Approximate values from a learned model for materials that may not exist (not first-principles results).

ML-r²SCAN run on PdLaGeP (P4/nmm) finished: reflectivity at 450 nm = 38 %
ML-r²SCAN run on Mo₂Sn₃₅GaCr₂₈V₇ (I4mm) finished: reflectivity at 450 nm = 53 %
ML-r²SCAN run on CuRhAl₄ (C2/c) finished: reflectivity at 450 nm = 56 %
ML-r²SCAN run on Ga₈PdZr₂ (P4/mmm) finished: reflectivity at 450 nm = 58 %